Output of a DFT surrogate:

| compound | space group | functional | remark | result |
|---|---|---|---|---|
| H1 Pt2 Zn2(221) surface | Cmce, No. 64 | ML-PBEsol | - | γ_surf 1.17 J/m² |
| Lu gate electrode on HfSiO₄, with 2 interfacial O atoms per nm² | - | ML-r2SCAN | a learned potential made the glass; this method failed a lab check | WF_eff 3.70 eV |